According to ML-r2SCAN+rVV10, a La (0001) (P6_3/mmc)/Ta2O5 (100) (C2/c) junction, coincidence cell 2 (remark: this method failed a lab check) has an interfacial work of separation of 2.18 J m-2. At the ML-r2SCAN+rVV10 level, an IrO2 (110) (P4_2/mnm)/SrS (100) (Fm-3m) junction (remark: this method failed a lab check) shows an interfacial work of separation of 1.24 J m-2.